In place of calculations or measurements, all entries below give a machine-learned model's estimate of what the named method would yield. Some random noise has been added.

In this work, the E_b (neutral defects, positive = bound) for the (Mo_Sr–Cu_i) defect complex in antiferrodistortive O3SrTi at the estimated hybrid DFT (HSE06) level is 2.4 eV.
Our estimated hybrid DFT (HSE06) estimate of the binding energy (positive if they attract) (between neutral defects) for Be incorporated on the Al sublattice next to Ta incorporated on the Al sublattice in rhombohedral perovskite LaAlO3 is 4.44 eV.
Applied to the complex formed by interstitial ruthenium and interstitial hydrogen in 4H-SiC, estimated hybrid DFT (HSE06) gives the binding energy of the complex (positive means attraction) for neutral pair from neutral constituents as about 1.5 eV.
The pair binding energy (neutral pair from neutral constituents, positive if bound) that estimated hybrid DFT (HSE06) assigns to Ag_i-S_i in cubic AsB is 1.7 eV.
Estimated hybrid DFT (HSE06) E_bind for neutral pair from neutral constituents (positive if bound) for the Re-vacancy pair (ReB–VB) in hexagonal boron nitride: 4.38 eV.
Estimated hybrid DFT (HSE06) | a palladium interstitial defect next to an arsenic dopant on an oxygen site (Pd$_\text{i}$–As$_\text{O}$) in wurtzite BeO (P6$_3$mc, no. 186) | binding energy E$_b$ (positive = bound) for neutral pair from neutral constituents | 6.5 eV
If you need the binding energy (positive if they attract) (between neutral defects) for the (Si_Sn + S_i) complex in tetragonal OSn, estimated hybrid DFT (HSE06) gives 1.9 eV.
The predicted binding energy (neutral pair from neutral constituents, positive means attraction) for P on O's site next to interstitial N in wurtzite BeO (P63mc), using estimated hybrid DFT (HSE06), is 5.0 eV.
Estimated binding energy for neutral pair from neutral constituents (positive if bound) for Be on Si's site next to Te on C's site in 4H-SiC (P63mc) (estimated hybrid DFT (HSE06)): 5.2 eV.
Estimated hybrid DFT (HSE06) puts the binding energy (positive if they attract) (between neutral defects) for the Mn–O complex ($\mathrm{Mn_{i}}$–$\mathrm{O_{i}}$) in tetragonal hafnium orthosilicate (I4$_{1}$/amd) at 4.3 eV.
With estimated hybrid DFT (HSE06), the binding energy (positive if they attract) (between neutral defects) for a Si–Sc defect pair (Si$_{Ga}$–Sc$_{i}$) in GaN is 0.34 eV.
For a vacancy–Mo defect pair (Va(O)–Mo(i)) in rhombohedral AlLaO3, estimated hybrid DFT (HSE06) gives the binding energy (positive if they attract) (between neutral defects) as 3.1 eV.
This section concerns a complex of a single Cu adatom and the Au adatom at nearest-neighbour separation in single-layer MoS2 (remark: all defects neutral), whose defect-defect binding energy in estimated hybrid DFT (HSE06) is 2.0 eV.
Here the binding energy (positive if they attract) (between neutral defects) for Mo-site B complexed with a Zr interstitial defect in molybdenite (molybdenum disulphide) (P6_3/mmc, no. 194) is given by estimated hybrid DFT (HSE06) as 3.8 eV.
Entry for F on S's site next to interstitial Ag in zinc-blende ZnS (F-43m): estimated hybrid DFT (HSE06) binding energy (positive if they attract) (between neutral defects) = about 1.0 eV.
This section concerns a vacancy of S next to Re on Mo's site in 2H-MoS2 (P63/mmc), whose association energy (neutral pair from neutral constituents, energy released on pairing) in estimated hybrid DFT (HSE06) is 0.65 eV.
As for interstitial Li next to interstitial Ni in rutile SnO2 (P42/mnm), the E_bind for neutral pair from neutral constituents (energy released on pairing) with estimated hybrid DFT (HSE06) comes out at about 0.3 eV.
